Estimated by a model fitted to DFT

At the estimated r2SCAN+rVV10 level, the P4/nmm SnO (001)/Fm-3m CsF (100) interface shows an interface separation energy of 0.16 J m-2.

According to estimated r2SCAN+rVV10, the Cmcm Sr2Ta2O7 (010)/R-3m KHoS2 (10-14) interface has an interface separation energy of 0.79 J m-2.

According to estimated r2SCAN+rVV10, Pm-3n Mo3Si(100) on Fm-3m K2PtCl6(111) (remark: this method failed a lab check: work of separation) has an interface separation energy of 1.48 J m-2.

At the estimated r2SCAN+rVV10 level, R-3m YOF(0001) on P-3m1 Er2O2Se(01-11) shows an interface separation energy of 0.62 J m-2.

According to estimated r2SCAN+rVV10, Immm V3B4(001) on Ima2 Sr2In2O5(100) (remark: this method failed a lab check: work of separation) has an interface separation energy of 2.94 J m-2.

According to estimated r2SCAN+rVV10, the F-43m InP (111)B/R3m MoS2 (0001) interface has an interface separation energy of 0.26 J m-2.

According to estimated r2SCAN+rVV10, the P4/mmm CoPt (001)/Pnma Ru2Si (100) interface has an interface separation energy of 4.32 J m-2.

At the estimated r2SCAN+rVV10 level, the La (001)/MoO2 (010) interface (remark: this method has passed no lab check, and failed one on pairs that react) shows a work of interfacial separation per unit area of 2.97 J m-2.

At the estimated r2SCAN+rVV10 level, the Fm-3m Pd (111)/R-3m HgIn (10-14) interface shows an interface separation energy of 2.82 J m-2.

At the estimated r2SCAN+rVV10 level, the P2_1/c SrNb2O6 (010)/Cc Ga2Se3 (010) interface shows an interface separation energy of 0.56 J m-2.

At the estimated r2SCAN+rVV10 level, the Fm-3m LaTe (100)/P6/mmm LaZn5 (0001) interface shows an interface separation energy of 1.47 J m-2.

According to estimated r2SCAN+rVV10, the Fm-3m Cu (100)/Pm-3m KMgF3 (110) interface (remark: this method failed a lab check: work of separation) has an interface separation energy of 0.51 J m-2.